YH2 on InGaP2(110) by ML-r²SCAN → interfacial energy σ -0.36 J m⁻²
Cd1 Co2 Se4 [C2/m] by ML-r2SCAN+rVV10 → shear modulus 31.6 GPa